Calculated results with some random noise added

compound & space group & system & functional & remark & result \\
\hline
polar orthorhombic HfO$_{2}$ & No. 29 & Ta on the Hf site & approximate HSE06 & some electrons of Ta_Hf(-3) may be the host's own & transition level above valence band (-1/-3) 5.13 eV \\
monoclinic ZrO2 & P21/c & C on O's site next to a vacancy of O & approximate HSE06 & - & transition level above valence band (0/-1) 4.04 eV \\
β-Ga$_{2}$O$_{3}$ & No. 12 & Be on the Ga site complexed with Ca on the Ga site & approximate HSE06 & the host may rearrange around Be_Ga–Ca_Ga(+1) & transition level above valence band (+1/0) 0.58 eV \\
hexagonal La2O3 & P-3m1 & N on O's site next to a vacancy of O & approximate HSE06 & N_O–v_O(+7) has rearranged away from the named sites; N_O–v_O(+7) may not be converged; N_O–v_O(+6) has rearranged away from the named sites; N_O–v_O(+6) may not be converged; a level of N_O–v_O may be missing & transition level above valence band (+7/+6) 0.79 eV \\
tetragonal SrTiO3 & I4/mcm & Mg on Ti's site next to Nb on Ti's site & approximate HSE06 & sensitive to the host's soft mode; the perfect host can distort, which the reference lacks; the host may rearrange around Mg_Ti–Nb_Ti(+1) & transition level above valence band (+1/-1) 0.76 eV \\
cubic Y$_{2}$O$_{3}$ & No. 206 & F on the O site complexed with Si on the Y site & approximate HSE06 & - & transition level above valence band (0/-1) 4.82 eV \\
cubic BN & - & Mg on the B site complexed with Si on the B site & approximate HSE06 & at or just beyond a band edge in HSE06 & transition level above valence band (0/-2) 6.06 eV \\
rhombohedral perovskite LaAlO$_{3}$ & - & Si on the Al site complexed with a La vacancy defect & approximate HSE06 & the host may rearrange around Si_Al–v_La(+2); a lower state of Si_Al–v_La(+2) may be missing; the host may rearrange around Si_Al–v_La(+1) & transition level above valence band (+2/+1) 0.15 eV \\
Mg1 O1 & - & B on the Mg site complexed with Na on the Mg site & approximate HSE06 & - & transition level above valence band (-1/-2) 6.48 eV \\
2H-MoS2 & P63/mmc & C on S's site next to F on S's site & approximate HSE06 & at or just beyond a band edge in HSE06 & transition level above valence band (+1/0) -0.14 eV \\
As1 Ga1 & - & N on the As site complexed with an As vacancy defect & approximate HSE06 & N_As–v_As(-3) can rearrange into a lower defect; N_As–v_As can rearrange into a lower defect; at or just beyond a band edge in HSE06 & transition level above valence band (-1/-3) 1.24 eV \\
Al1 N1 & - & Ge on the Al site complexed with Zr on the Al site & approximate HSE06 & - & transition level above valence band (+2/0) 3.69 eV \\
diamond cubic Si & Fd-3m & Pd on Si's site & approximate HSE06 & - & transition level above valence band (0/-1) 0.41 eV \\
4H-SiC & - & Si antisite on the C site complexed with Ti on the Si site & approximate HSE06 & - & transition level above valence band (0/-1) 2.71 eV \\
Ga1 N1 & - & B on the Ga site complexed with Sc on the Ga site & approximate HSE06 & - & transition level above valence band (+1/0) 0.22 eV \\
α-quartz SiO$_{2}$ & No. 154 & C on the O site complexed with a K interstitial defect & approximate HSE06 & C_O–K_i(+2) may not be converged & transition level above valence band (+2/+1) 1.6 eV \\
alpha-Al$_{2}$O$_{3}$ & - & Ti on the Al site complexed with Zn on the Al site & approximate HSE06 & - & transition level above valence band (0/-1) 4.69 eV \\
cubic diamond (C) & - & P at a substitutional site complexed with Si at a substitutional site & approximate HSE06 & - & transition level above valence band (+1/-1) 4.37 eV \\
Ge & - & Bi-vacancy complex & approximate HSE06 & - & transition level above valence band (-1/-2) 0.25 eV \\
β-Si$_{3}$N$_{4}$ & - & B on the Si site complexed with a N vacancy defect & approximate HSE06 & B_Si–v_N(-2) has rearranged away from the named sites & transition level above valence band (0/-2) 5.03 eV \\
sinoite (Si$_{2}$N$_{2}$O) & - & N vacancy defect complexed with a H interstitial defect & approximate HSE06 & v_N–H_i(0) can rearrange into a lower defect; v_N–H_i can rearrange into a lower defect & transition level above valence band (0/-2) 5.27 eV \\
wurtzite BeO & P63mc & interstitial H & approximate HSE06 & - & transition level above valence band (+1/-1) 5.71 eV \\
2H-WS$_{2}$ & No. 194 & N on the S site complexed with a S vacancy defect & approximate HSE06 & - & transition level above valence band (0/-1) 0.18 eV \\
monoclinic Ga1 In1 O4 Zn1 & No. 10 & Hf on the In site complexed with Li on the Zn site, ordered arrangement of the alloy atoms & approximate HSE06 & - & transition level above valence band (+2/+1) 0 eV \\